Calculated results with some random noise added

monoclinic HfO$_2$ in P2$_1$/c, no. 14, (Lu$_{\mathrm{Hf}}$–Si$_{\mathrm{Hf}}$) defect complex by approximate hybrid DFT (HSE06) -> (0/−1) level relative to the valence band maximum 1.05 eV